ML estimates for possibly hypothetical materials

formula & theory & remark & work of separation W$_{sep}$ [J/m2] \\
\hline
Nb$_{5}$Te$_{4}$(110) (I4/m) on top of LaGaO$_{3}$(001) (Pnma) & ML-r2SCAN+rVV10 & this method failed a lab check & 0.79 \\
AuZn(110) (Pm-3m) on top of Si$_{3}$N$_{4}$(10-10) (P6$_{3}$/m) & ML-r2SCAN+rVV10 & this method failed a lab check & 2.14 \\